triclinic Ni₃Se₄O [P1]
functional: ML-r²SCAN+rVV10
E_form: -0.39 eV per atom

monoclinic SrLaInSeS₃ [Pm]
functional: ML-HSE06
predicted electronic band gap: 2.09 eV